Machine-learning estimates, not calculations

At the ML-HSE06 level, the 1NN complex of one Fe atom in an interstitial position with Ag occupying one Si site in diamond cubic Si [Fd-3m] (remark: shallow levels aren't counted) shows a thermodynamic +1/0 level above the valence band of 0.53 eV. According to ML-HSE06, a complex of the Ge_In substitutional defect and a vacancy on the In sublattice at nearest-neighbour separation in zinc-blende InP [F-43m] (remark: shallow levels aren't counted) has a 0/-1 level below the conduction band minimum of 0.92 eV. At the ML-HSE06 level, interstitial Cu beside S at a N site in orthorhombic Si2N2O shows a neutral complex dissociation energy of 2.78 eV. According to estimated HSE06, a complex of a Hf_Zr substitution and a Re_Zr substitution in monoclinic ZrO2 [P21/c] has a pair binding energy (Hf_Zr(0) + Re_Zr(-2) → Hf_Zr–Re_Zr(-2)) of 0.01 eV. According to estimated HSE06, Fe on Al's site next to Re on Al's site in rhombohedral LaAlO3 has an energy released by the reaction Fe_Al(-1) + Re_Al(-1) → Fe_Al–Re_Al(-2) of 0.13 eV. According to ML-estimated HSE06, As on O's site next to Zr on Al's site in θ-Al2O3 (remark: shallow levels aren't counted) has a ε(0/-1) above the valence band maximum of 5.88 eV. At the estimated HSE06 level, a complex of Se substituting for O and one Si atom in an interstitial position at nearest-neighbour separation in α-quartz SiO2 shows a fixed-charge binding energy for Se_O(+1) + Si_i(+2) → Se_O–Si_i(+3) of -0.88 eV. According to ML-HSE06, Na on the Ga sublattice with a single N interstitial as its nearest neighbour in wurtzite GaN [P63mc] (remark: shallow levels aren't counted) has a +2/+1 level, VBM-referenced of 0.4 eV. According to ML-estimated r2SCAN, As_C + V_C complex in TiC [Fm-3m] (rock-salt) has a diffusion barrier of 4.59 eV. At the ML-HSE06 level, Be substituting for Ti paired with substitutional P on the Ti sublattice in rutile TiO2 [P42/mnm] (remark: shallow levels aren't counted) shows an energy of the +2/+1 transition above the valence band top of 0.34 eV. According to ML-HSE06, Se on Ge's site next to interstitial Mn in diamond-cubic Ge [Fd-3m] has a charge-conserving binding energy for Se_Ge(+2) + Mn_i(0) → Se_Ge–Mn_i(+2) of 0.22 eV. According to estimated HSE06, Sc on Si's site next to interstitial vanadium (V, which isn't a vacancy) in 3C-SiC [F-43m] has a binding energy E$_b$ (Sc$_{\mathrm{Si}}$[−] + vanadium$_{\mathrm{i}}$[2+] → (Sc$_{\mathrm{Si}}$–vanadium$_{\mathrm{i}}$)[+], positive means attraction) of 1.71 eV. According to estimated HSE06, interstitial P atoms [+1] in wurtzite AlN has an energy barrier for diffusion (excluding formation) of 1.39 eV. According to estimated HSE06, a Li atom at an interstitial site beside Au on the C site in C [Fd-3m] has an energy lowering upon pairing, Au_C(0) + Li_i(+1) → Au_C–Li_i(+1) of 2.06 eV. According to surrogate r2SCAN, migration of interstitial Mo in ZnTe [F-43m] (zinc-blende, charge +1) has a migration barrier of 0.6 eV. At the ML-predicted HSE06 level, the nearest-neighbour configuration of Li occupying one Hf site and one La atom in place of a host Hf atom in o-HfO2 [Pca21] (remark: shallow levels aren't counted) shows a ε(+1/0) referenced to the valence band edge of 0.57 eV. According to ML-r2SCAN, N migration by the interstitial mechanism in In2O3 [Ia-3] (bixbyite, charge -3) has an activation energy for migration of 2.01 eV. At the ML-HSE06 level, a complex of Y at a Hf site and Zr on the Si site in zircon-type HfSiO4 shows an energy gain upon Y_Hf(-1) + Zr_Si(0) → Y_Hf–Zr_Si(-1) of 0 eV. At the estimated r2SCAN level, substitutional Cl on the O sublattice diffusing with a O vacancy [+1] in ZrSiO4 (zircon-type) shows a migration energy of 4.2 eV. According to ML-estimated HSE06, the 1NN complex of Li at an interstitial site with a single Ti atom replacing Hf in Hf0.5Zr0.5O2 in hafnia's polar orthorhombic form, with Hf and Zr in alternate (001) planes has a Fermi-level-dependent binding energy at the conduction band's bottom of 0.26 eV. According to surrogate HSE06, the 1NN complex of Cd at a site normally held by La with the W-on-La substitution in hexagonal La2O3 (remark: shallow levels aren't counted) has a -1/-2 thermodynamic level (from VBM) of 4.6 eV. According to ML-estimated HSE06, Ti on Ge's site next to Zn on Ge's site in quartz-type GeO2 has a binding energy associated with Ti_Ge(0) + Zn_Ge(0) → Ti_Ge–Zn_Ge(0) of 0.52 eV. At the ML-HSE06 level, the F_O-P_O complex in litharge-type SnO shows a binding energy for all-neutral constituents of 0.97 eV. According to surrogate HSE06, a nearest-neighbor pair of substitutional La on the Ga sublattice and substitutional La on the Ga sublattice in zinc-blende GaAs [F-43m] has a neutral complex dissociation energy of -0.07 eV.